Estimates for ideal, clean interfaces

Pnma ZrGe(010)/Cmcm ZrSi$_{2}$(021) interface by ML-predicted r2SCAN+rVV10 -> work of separation 2.49 J/m²
Pm-3m VTc(110)/P4/nmm LaCuOSe(101) interface by ML-predicted r2SCAN+rVV10 (remark: this method failed a lab check: work of separation) -> work of separation 2.04 J/m²
I4/mmm TiH$_{2}$(101)/C2/m Ni$_{3}$Sn$_{4}$(100) interface by ML-predicted r2SCAN+rVV10 -> work of separation 2.28 J/m²
P63/mmc Tl(0001) on Pa-3 RuTe2(111) by ML-predicted r2SCAN+rVV10 (remark: this method failed a lab check: work of separation) -> work of separation 1.08 J/m²
Pmn21 Ag3PS4(100) on Pnma SrZnO2(101) by ML-predicted r2SCAN+rVV10 -> work of separation 0.92 J/m²
F-43m CuCl(110)/R-3m Sb$_{2}$Te$_{3}$(0001) interface by ML-predicted r2SCAN+rVV10 -> work of separation 0.28 J/m²
Pm-3m YbIn(110)/Fm-3m VH$_{2}$(110) interface by ML-predicted r2SCAN+rVV10 -> work of separation 2.07 J/m²
P-6m2 MoP(0001)/Fm-3m HfC(100) interface by ML-predicted r2SCAN+rVV10 -> work of separation 3.86 J/m²
Pm-3m PrMg(100)/Pm-3m ZrIr$_{3}$(111) interface by ML-predicted r2SCAN+rVV10 -> work of separation 3.46 J/m²
P6/mmm TiB2(10-12) on Fm-3m Al(100) by ML-predicted r2SCAN+rVV10 -> work of separation 3.14 J/m²
P4/mmm BaNb$_{4}$O$_{6}$(001)/Fm-3m KH(110) interface by ML-predicted r2SCAN+rVV10 (remark: this method failed a lab check: work of separation) -> work of separation 1.65 J/m²
I-42d ZnSnP$_{2}$(100)/F-43m ZnS(110) interface by ML-predicted r2SCAN+rVV10 -> work of separation 0.46 J/m²
Fm-3m PtSn$_{2}$(111)/I4/mcm V$_{5}$Si$_{3}$(101) interface by ML-predicted r2SCAN+rVV10 -> work of separation 2.36 J/m²
I-4 Ti$_{3}$Ge(101)/P6$_{3}$/mmc Hf$_{3}$Al$_{3}$C$_{5}$(0001) interface by ML-predicted r2SCAN+rVV10 -> work of separation 2.9 J/m²
Fm-3m Ca(111) on Fm-3m Rh(110) by ML-predicted r2SCAN+rVV10 -> work of separation 3.42 J/m²
Pmc2$_{1}$ ScAlN$_{2}$(010) [wurtzite (10-10)]/Fm-3m Mg$_{2}$Sn(110) interface by ML-predicted r2SCAN+rVV10 -> work of separation 2.06 J/m²
R-3 Pd$_{20}$Te$_{7}$(11-20)/Fm-3m Rh$_{2}$P(111) interface by ML-predicted r2SCAN+rVV10 -> work of separation 2.5 J/m²
Pm-3m HfRu(100)/Fd-3m TiW(100) [bcc (100)] interface by ML-predicted r2SCAN+rVV10 -> work of separation 7.01 J/m²
P2$_{1}$/c Ba$_{2}$Bi$_{2}$O$_{5}$(100)/Pmn2$_{1}$ Cu$_{2}$ZnSiS$_{4}$(010) interface by ML-predicted r2SCAN+rVV10 -> work of separation 0.68 J/m²
Fm-3m KF(100) on Cmcm InPO4(011) by ML-predicted r2SCAN+rVV10 -> work of separation 0.55 J/m²
P-3m1 CaZn$_{2}$As$_{2}$(10-11)/R-3m RbLaO$_{2}$(0001) interface by ML-predicted r2SCAN+rVV10 -> work of separation 0.23 J/m²
Fd-3m Bi$_{2}$Ru$_{2}$O$_{7}$(100)/R-3m BaSiF$_{6}$(10-10) interface by ML-predicted r2SCAN+rVV10 (remark: this method failed a lab check: work of separation) -> work of separation 0.57 J/m²
P21/m TiS3(001) on Fm-3m BaF2(110) by ML-predicted r2SCAN+rVV10 -> work of separation 0.28 J/m²
P6$_{3}$/mmc PdTe(10-11)/Fm-3m Ag(100) interface by ML-predicted r2SCAN+rVV10 -> work of separation 1.44 J/m²